Surrogate-model predictions

formula  space group  case  theory  remark  result
diamond-cubic Ge  Fd-3m  Au on Ge's site next to interstitial H  surrogate HSE  -  binding energy E_b (Fermi level at the conduction band minimum, positive = bound) 0.92 eV
zinc-blende boron nitride  -  Naᵢ–Lu_B pair  ML-predicted HSE  -  binding energy E_b (neutral defects, positive = bound) 0.97 eV
In2O3  Ia-3  W migration by the interstitial mechanism, bixbyite, charge +4  ML-r²SCAN  -  migration barrier 1.75 eV
baddeleyite (zirconium(IV) oxide)  -  Y_Zr–Sn_Zr pair  surrogate HSE  -  binding energy E_b (Sn_Zr (q = +1) + Y_Zr (q = 0) → (Sn_Zr-Y_Zr) (q = +1), positive = bound) 0.33 eV
NiSi2  Fm-3m  La migration by the vacancy mechanism, fluorite-type, on Si's site, paired with a vacancy of Si  estimated r²SCAN  -  migration barrier 2.29 eV
cubic Y2O3  Ia-3  Ti on Y's site next to interstitial K  surrogate HSE  shallow levels aren't counted  E(2+/+) - E_VBM 3.51 eV
elemental silicon  -  Zn_Si–Sb_Si pair  surrogate HSE  shallow levels aren't counted  E(0/−) - E_VBM 0.29 eV
Rh  Fm-3m  Cl migration by the vacancy mechanism, fcc, on Rh's site, paired with a vacancy of Rh  ML-estimated r²SCAN  -  migration barrier 1.26 eV
indium monophosphide  -  Nb_In–Mg_In pair  estimated HSE  shallow levels aren't counted  E_CBM - E(+/0) 0.32 eV
wurtzite beryllium monoxide  P6₃mc, No. 186  Ti–vacancy pair moving on the Be sublattice, q=0  estimated HSE  -  migration barrier 2.38 eV
HfO2  Pca21  interstitial Cu next to interstitial H  ML-HSE  -  binding energy E_b (neutral defects, positive = bound) 3.14 eV
AlN  P63mc  Ni migration by the interstitial mechanism, wurtzite, charge +1  ML-predicted r²SCAN  -  migration barrier 0.99 eV
anatase (titanium(IV) oxide)  -  V_Ti–Zn_Ti pair  ML-estimated HSE  -  binding energy E_b (neutral defects, positive = bound) 0.98 eV
α-quartz SiO2  P3221  I on O's site next to a vacancy of Si  surrogate HSE  -  binding energy E_b (I_O (q = +1) + V_Si (q = 0) → (I_O-V_Si) (q = +1), positive = bound) 7.45 eV
3C-carborundum  F4̄3m, No. 216  Hf–vacancy pair moving on the C sublattice, q=-2  estimated r²SCAN  -  migration barrier 4.62 eV
2H-MoS2  P63/mmc  Ta on Mo's site next to Te on S's site  ML-predicted HSE  -  binding energy E_b (neutral defects, positive = bound) 0.23 eV
HfZrO4  Pc  N on O's site next to interstitial Cu, an ordered alloy  ML-predicted HSE  shallow levels aren't counted  E(2+/+) - E_VBM 1.51 eV
corundum (aluminum(III) oxide)  -  Li_Al–La_Al pair  estimated HSE  -  binding energy E_b (neutral defects, positive = bound) 1.46 eV
wurtzite GaN  P63mc  La on Ga's site next to a vacancy of N  ML-HSE  shallow levels aren't counted  E_CBM - E(3+/2+) 2.57 eV
diamond-cubic carbon  Fd3̄m, No. 227  O–vacancy pair moving on the C sublattice, q=+2  estimated r²SCAN  -  migration barrier 7.15 eV
titanium(III) nitride  -  S–vacancy pair moving on the Ti sublattice  estimated r²SCAN  -  migration barrier 3.77 eV
gallium(III) antimonide  -  Ni–vacancy pair moving on the Ga sublattice, q=-1  ML-estimated r²SCAN  -  migration barrier 1.42 eV
zircon-type hafnium(IV) silicate  -  Ti_Hf–Re_Hf pair  surrogate HSE  -  binding energy E_b (Re_Hf (q = +1) + Ti_Hf (q = -1) → (Re_Hf-Ti_Hf) (q = 0), positive = bound) 0.41 eV
β-gallium sesquioxide  C2/m, No. 12  Zn_Ga–La_Ga pair  ML-predicted HSE  shallow levels aren't counted  E(0/−) - E_VBM 1.19 eV